Estimates, from a fitted model

# ML-estimated band gap [eV]; ML-estimated highest phonon frequency [cm⁻¹]; ML-estimated Debye characteristic temperature [K]; ML-estimated bulk modulus [gigapascals]
Hf4Gd4SrO15: 5.57, 761, 452, 170
KIn0.9Sr0.1P2S7: 2.87, 592, 212, 18.5
Cd0.8Zn0.2In2S4: 2.39, 346, 248, 76
Pr3Ir0.9Ru0.1O7: 0.55, 699, 373, 139
B0.1Ga0.9N [F-43m]: 3.44, 810, 647, 212
Mn4OBr6: 4.54, 395, 174, 23.3
Zr0.33Ti0.67Se3: 0.68, 347, 231, 43.2
Ta0.5Hf0.65N0.35O1.5 [P21/c]: 1.62, 765, 423, 222
GdSm2CsSiS7: 2.90, 522, 247, 47.3
ScP2NO5: 5.42, 1349, 569, 87
Mo2Sr3O9: 3.55, 897, 347, 72
AuGaSeTe [I-42d]: 0.90, 236, 172, 49.1
Cs0.8Ag0.2I [Pm-3m]: 4.59, 86.6, 118, 12.9
Cd11K2Ge3As6P6: 1.04, 338, 228, 49.8
Ru0.3Pt0.7S2: 0.66, 391, 271, 65
Sc0.09Zn0.91N: 2.05, 749, 484, 148
Na3CdAsSe3.92Te0.08: 2.14, 274, 185, 26.2
Zn0.75Be0.25Te: 2.62, 437, 246, 54
NiZnSmCsS4: 1.50, 372, 233, 38.2
GaNaS8Ge3: 3.12, 462, 255, 27.8
KH5Br2O6F4: 4.46, 1917, 244, 16.4
KBe2BrCl4: 7.13, 643, 202, 14.1
ZnZrGd2O6: 5.07, 686, 424, 156
In0.85Ga0.15As0.81Sb0.19: 0.36, 240, 241, 60
TaEuCa2O6: 3.43, 771, 439, 141
Ge2Sb2Se3O2: 1.36, 615, 208, 33.3
SnNiSe [Pca21]: 0.28, 235, 291, 101
PbAs2Se4: 1.18, 248, 179, 34.2
Zn0.97Mn0.03SnS2: 1.93, 324, 243, 41.7
BiCs2KBr6: 2.68, 178, 125, 14.1
VK3Se4 [I-43m]: 1.84, 369, 157, 18.2
Cr2ErGdO9: 2.53, 937, 367, 102